Estimates, from a fitted model

For each compound: ML-estimated Debye temperature [K]; ML-estimated volume per atom [Å³]; ML-estimated thermal conductivity [W/(cm K)]; ML-estimated compression modulus [GPa]
Ba4TaGaCuN5 | 265 19.19 0.0141 76
ZnSi2Ag4S7 | 242 20.7 0.00334 60
Au0.14Pd0.86Te2 | 207 24.3 0.142 62
La5AgSn3 | 180 31.1 0.0096 51
CeRb0.08Tl0.32Te2 | 161 34.1 0.0061 38.2
Hf5Si2Ga | 314 18.70 0.104 137
KCo2Se3 | 185 23.3 0.0240 24.9
BPd2S | 240 13.57 0.130 128
GeIn4Te7 | 160 34.0 0.0068 25.3
Ti0.05Zr0.95O1.58Se0.39 | 455 13.81 0.0362 150
ZrAs12Ru4 | 372 17.59 0.0358 140
ZrPPt | 307 15.88 0.070 189
Li0.27Ag0.03TaS2 | 254 18.56 0.0258 81
RbSr6Ta5Zn2O21 | 369 13.47 0.0167 134
Hf4Mn2O | 270 16.45 0.0395 156
Au0.93Se0.4Te1.6 | 164 26.2 0.0091 43.9
La3Ni4Sn13 | 239 22.9 0.186 78
Co0.41Nb0.59 | 372 14.93 0.109 210
NaO5 (No. 113) | 278 13.78 0.0179 15.6
BaLi2Zn2Ge2 | 297 20.6 0.051 45.0
SmB2C2 | 600 10.57 0.426 126
Ni6Mn6C | 413 11.74 0.159 144
Ag2In (No. 227) | 193 18.58 0.90 81
Yb2Pd | 150 26.7 0.089 48.1
Ca2ZnSb2 | 255 28.0 0.0144 43.0
HoGe2Rh2 | 313 17.15 0.189 140
H5S7 (No. 14) | 211 16.98 0.0190 8.7
Ba6Zn8S15 | 294 23.4 0.0111 54
Hf0.5V0.5 | 188 18.12 0.150 111
TaSe1.29Te0.71 (No. 164) | 168 23.5 0.064 45.3
Nd3Pt6Sb5 | 199 21.3 0.113 120
TbGe3Mo | 301 18.19 0.067 113